Surrogate-model predictions

| Compound | Space group | System | Theory | Remark | Result |
|---|---|---|---|---|---|
| α-GaN | - | substitutional S on the N sublattice next to Y in place of one Ga atom | surrogate HSE06 | - | binding energy evaluated at the valence band's top -0.15 eV |
| zinc-blende GaSb | - | nearest-neighbour configuration of one Al atom in place of a host Ga atom and the Cd-on-Ga substitution | ML-predicted HSE06 | - | binding energy (positive if they attract) (Fermi level at the conduction band's bottom) 0 eV |
| baddeleyite-type HfO2 | - | Cu_Hf substitution next to a Ta atom occupying a Hf site | ML-estimated HSE06 | shallow levels aren't counted | transition level above valence band (-1/-2) 2.88 eV |
| β-Ga2O3 | - | -2 state of the C_Ga-V_Ga pair | ML-r2SCAN | - | hopping barrier for long-range diffusion 3.2 eV |
| orthorhombic Si2N2O | - | C on N's site next to Zr on Si's site | ML-predicted HSE06 | - | binding energy of the +2 complex 0.04 eV |
| bixbyite In2O3 | Ia-3 | Mo on In's site next to Si on In's site | ML-HSE06 | shallow levels aren't counted | +3/+2 level, VBM-referenced 2.28 eV |
| α-Al2O3 | - | Ta replacing an Al atom next to a H atom at an interstitial site | ML-estimated HSE06 | shallow levels aren't counted | ε(0/-1) referenced to the valence band edge 6.73 eV |
| BAs | - | Sr_B + V_B complex in the 0 charge state, zinc-blende | surrogate r2SCAN | - | kinetic barrier to long-range diffusion 3.71 eV |
| rutile SnO2 | P42/mnm | Al in place of one Sn atom next to Si at a Sn site | surrogate HSE06 | - | equilibrium binding energy at the valence band's top 0.4 eV |
| monoclinic ZrO2 | - | Hf on Zr's site next to In on Zr's site | surrogate HSE06 | - | pair binding energy for a Fermi level at the host's own trapped hole's level -0.02 eV |
| hexagonal La2O3 | P-3m1 | Ga substituting for O and Cu at an interstitial site side by side | ML-estimated HSE06 | - | binding energy of the pair in charge state -1 1.12 eV |
| HfSiO4 | - | Mn atom at an interstitial site in the +1 charge state, zircon-type | ML-predicted r2SCAN | - | migration barrier 0.56 eV |
| antiferrodistortive SrTiO3 | - | Se_O substitutional defect adjacent to substitutional P on the O site | ML-HSE06 | - | binding energy in the neutral charge state 0.26 eV |
| fluorite CaF2 | - | single Y atom replacing Ca in the first coordination shell of a vacancy on the Ca sublattice | surrogate HSE06 | - | energy lowering upon pairing, Y_Ca(+1) + v_Ca(-1) → Y_Ca–v_Ca(0) 0.59 eV |
| 4H-SiC | - | Y_Si-V_Si pair | ML-estimated HSE06 | - | pair binding energy for a Fermi level at the valence band's top 1.93 eV |
| wurtzite AlN | P63mc | nearest-neighbor pair of interstitial sodium and an arsenic atom occupying a nitrogen site | ML-HSE06 | - | neutral-state association energy 0.22 eV |
| germanium | - | N on Ge's site next to interstitial Cr | ML-estimated HSE06 | shallow levels aren't counted | transition level above valence band (+1/0) 0.37 eV |
| TiO2 | - | Ni_Ti-V_Ti pair carrying total charge -2, rutile | estimated HSE06 | - | diffusion barrier 1.94 eV |
| zinc-blende CdTe | - | nearest-neighbor pair of interstitial K and La in place of one Cd atom | ML-predicted HSE06 | - | complex binding energy, La_Cd(+1) + K_i(+1) → La_Cd–K_i(+2) -0.24 eV |
| quartz-type GeO2 | - | extra, interstitial Cr atom beside Mg in place of one Ge atom | surrogate HSE06 | - | binding energy evaluated at the host's own trapped hole's level 0.43 eV |
| litharge-type SnO | - | Be on the Sn sublattice paired with As occupying one O site at nearest-neighbour distance | ML-predicted HSE06 | shallow levels aren't counted | transition level above valence band (0/-1) 0.32 eV |
| diamond cubic Si | - | Co atom at an interstitial site beside a Cl interstitial | estimated HSE06 | shallow levels aren't counted | +2/+1 transition level relative to the CBM (downward) 0.57 eV |
| rock-salt MgO | - | Ti occupying one Mg site and Te substituting for O on neighbouring sites | surrogate HSE06 | - | pair binding energy at total charge 0 0.68 eV |
| zinc-blende ZnSe | F-43m | Si substituting for Zn paired with a Te atom occupying a Se site | ML-estimated HSE06 | - | energy gain upon Si_Zn(+2) + Te_Se(0) → Si_Zn–Te_Se(+2) 0.13 eV |
| WSe2 | - | B_i(-1), bulk 2H | surrogate r2SCAN | - | migration barrier 1.24 eV |
| β-Si3N4 | - | first-neighbour pair formed by Sc occupying one Si site and As on the Si sublattice | estimated HSE06 | - | energy gain upon As_Si(-1) + Sc_Si(-1) → As_Si–Sc_Si(-2) -0.25 eV |
| zinc-blende GaP | F-43m | nearest-neighbor pair of a Cl atom at an interstitial site and a Ca atom occupying a Ga site | estimated HSE06 | - | reaction energy gain for Ca_Ga(-1) + Cl_i(0) → Ca_Ga–Cl_i(-1) 0.44 eV |
| C | - | Ni on interstitial sites, q = +2, diamond-cubic | ML-HSE06 | - | energy barrier for diffusion (excluding formation) 1.09 eV |
| bixbyite Y2O3 | - | F interstitial as a nearest neighbour of Ga occupying one Y site | surrogate HSE06 | - | complex binding energy with E_F at mid-gap 0.32 eV |
| crystalline InGaZnO4, with Ga and Zn ordered in rows | - | Si on the O sublattice directly beside substitutional Ge on the Ga site | ML-HSE06 | - | binding energy (positive if they attract) (Ge_Ga(+1) + Si_O(+6) → Ge_Ga–Si_O(+7)) -1.78 eV |
| LaAlO3 | R-3c | migration of interstitial Pd, rhombohedral, charge +3 | ML-r2SCAN | - | migration energy 2.33 eV |
| zinc-blende InP | - | Ca_In-Ca_In complex | ML-predicted HSE06 | - | Fermi-level-dependent binding energy at the valence band's top -0.02 eV |